A fitted model's guesses for possibly hypothetical materials (not calculations):

crystal, symmetry, functional, Debye temperature from the first moment of the phonon density of states [K]
K2CaCdSi2O7, P42/mnm, ML-r2SCAN, 735